Estimates, from a fitted model

# ML-estimated band gap [eV]; ML-estimated hardness [GPa]; ML-estimated total thermal conductivity [W/(m K)]; ML-estimated volume per atom [Å³]; ML-estimated melting temperature T_m [K]
Ba1.7287Mg0.0353H2.529I | 3.10 1.81 1.60 24.3 1100
Ba2MnB2P2S10 | 3.13 2.75 1.31 22.3 1200
K3AsPb2Se11 | 1.55 0.84 0.54 29.5 770
EuErAgSe3 | 1.79 1.74 0.98 25.1 1500
Fe(NCO)2 | 3.38 3.52 3.97 13.02 810
CuGa0.96In0.04S2 | 2.40 4.26 5.1 18.90 1500
NaLaTe0.1S1.9 | 3.19 1.91 1.76 25.5 1600
LiCuS4 | 1.54 2.86 2.77 17.62 800